Estimates, from a fitted model

For each compound: ML-estimated refraction index; ML-estimated band gap [electron volts]; ML-estimated thermal conductivity k [W/(cm K)]
Cl₆Hg₂I₄PdRb₂: 2.1 2.13 0.00381
K2Li4Be2O5: 1.6 5.75 0.0296
Gd₁.₅Y₀.₅O₃: 2.0 5.44 0.0486
As₂Mg₃O₆: 1.8 4.76 0.0387
BNO₄: 1.6 5.09 0.060
NaLaSeO4F2: 1.6 5.20 0.0169
Zn₀.₈₇Be₀.₁₃Se: 2.5 2.94 0.0478
BeMg₄S₅: 2.2 4.86 0.0377
BClCs₂H₄O₄: 1.6 6.03 0.0090
Ca1.03Mn0.84Mg0.115Fe0.015Se3C2O3: 2.0 3.12 0.0210
FILi₆O₈S₂: 1.5 6.78 0.0138
Al₀.₀₄Ga₀.₉₆As: 3.4 1.47 0.176
Cl₆OZn₄: 1.7 5.19 0.0126
BaNaF3 (space group Pm-3m): 1.5 10.13 0.0271
Cl₂IIn (space group R3̄m): 2.0 3.53 0.0095
Mo₅O₁₅Pb₃: 2.3 1.69 0.070
F₁₅LiMg₄Sr₃: 1.4 10.68 0.0236
K2Bi4Se7: 4.0 0.62 0.0071
Au₂S₃: 3.3 1.29 0.0308
Ba₂CaClF₉Mg₂: 1.5 8.53 0.0148
Mg₂NbO₇P: 1.8 4.63 0.0249
Zn0.96Fe0.04Al2O4: 1.8 5.08 0.102
Co₂Cs₂O₁₂S₃: 1.6 3.92 0.0203
BaFe₂O₇P₂: 1.8 3.08 0.0251
BiSb3S4Cl4: 2.8 1.99 0.0084
CaFe₂O₆Sn: 2.2 1.94 0.0485
CDy₂O₇Sr₂: 1.8 5.63 0.0148
CsLu0.995Ho0.005F4: 1.5 9.90 0.0173
BiCK₃MnO₇: 1.9 2.08 0.0095
Mn₂Na₂O₁₂S₃ (space group P2₁3): 1.6 5.73 0.0199
CH₄CoI₃: 2.1 2.36 0.0151
CaLi₂O₈Se₂ (space group C2/c): 1.6 5.04 0.0171